compound  space group  functional  phonon-limited resistivity at 300 K [μΩ cm]
YZr2Co2  I4/mmm  ML-r²SCAN  33.6